ML estimates (not simulated directly).

formula	symmetry	functional	result
trigonal MnGeTeO6	P-31c	ML-r2SCAN+U and HSE06	static dielectric constant 10.5
tetragonal Au3Cu9La16S16O16	P4/mmm	ML-r2SCAN meta-GGA	predicted band gap 1.02 eV